Surrogate-model predictions for possibly hypothetical materials (not calculations).

Within ML-HSE06 hybrid DFT, a Nb-on-Pu antisite defect in CsPuNbO6 (cesium plutonium niobium oxide) (Imma, no. 74) (remark: further charges may be stable) is found to have a (0/+1) level relative to the valence band maximum of 1.01 eV.
Sulfur on the phosphorus site (S(P)) in Hg₂Ge₂AsP₃ (C2) was studied in ML-r2SCAN with HSE06 band edges (remark: further charges may be stable), where its (0/+1) level relative to the valence band maximum equals 0.50 eV.
Within ML-HSE06 hybrid DFT, a silicon vacancy defect (Vac(Si)) in Mg₃SiO (Pnma) (remark: further charges may be stable) is found to have a (0/+1) level relative to the valence band maximum of 0.59 eV.
A hydrogen interstitial (Hᵢ) in BaSb₂F₁₂ (P1̄) was studied in ML-r2SCAN+rVV10 with HSE06 band edges (remark: further charges may be stable), where its (0/+1) level relative to the valence band maximum equals 5.36 eV.
A nitrogen vacancy defect (Vac(N)) in monoclinic NaN₃ was studied in ML-DD-RSH-CAM (remark: further charges may be stable), where its (0/+1) level relative to the valence band maximum equals 4.91 eV.
Fluorine on the oxygen site (F(O)) in LuNbO₄ (P2/c) was studied in ML-r2SCAN with HSE06 band edges (remark: further charges may be stable), where its (0/+1) level relative to the valence band maximum equals 3.97 eV.
Interstitial fluorine (Fᵢ) in HgGaF₃ (P6₃/mmc) was studied in ML-HSE06 hybrid DFT (remark: further charges may be stable), where its (0/+1) level relative to the valence band maximum equals 0.60 eV.
A zirconium vacancy defect (Vac(Zr)) in CaZrTi₂O₇ (C2/c) was studied in ML-HSE06 hybrid DFT (remark: further charges may be stable), where its (0/+1) level relative to the valence band maximum equals 1.48 eV.
Nb on Hf's site in BaHfN2 (P4/nmm) was studied in ML-HSE06 hybrid DFT (remark: further charges may be stable), where its (0/+1) level relative to the valence band maximum equals 2.15 eV.
Interstitial H in K2O2 (P63/mmc) was studied in ML-r2SCAN with HSE06 band edges (remark: further charges may be stable), where its (0/+1) level relative to the valence band maximum equals 0.66 eV.
Within ML-r2SCAN with HSE06 band edges, a barium-on-platinum antisite (Ba(Pt)) in Ba₂PtO₃ (Immm) (remark: further charges may be stable) is found to have a (0/+1) level relative to the valence band maximum of 0.43 eV.
Within ML-HSE06 hybrid DFT, a germanium-on-arsenic antisite (Ge(As)) in GeAs (P6₃/m) (remark: further charges may be stable) is found to have a (0/+1) level relative to the valence band maximum of 0.08 eV.